A fitted model's guesses for possibly hypothetical materials (not calculations):

Calculations on V₈Zn₇PbO₂₈ (I4̄) (300 K) with ML-r2SCAN meta-GGA yield a lattice contribution to thermal conductivity in the isotopically pure limit of 1.4 W/(m·K).

With ML-r2SCAN meta-GGA, we obtain for TaPtSeO₆ (P1̄) (300 K) a lattice contribution to thermal conductivity in the isotopically pure limit of 5 W/(m·K).

Calculations on Dy₃YFe₂Si₂O₁₂ (P2₁/c) (300 K) with ML-r²SCAN+U yield a lattice contribution to thermal conductivity in the isotopically pure limit of 2.9 W/(m·K).

Calculations on RhP₃O₉ (Cc) (300 K) with ML-r2SCAN meta-GGA yield a lattice contribution to thermal conductivity in the isotopically pure limit of 3 W/(m·K).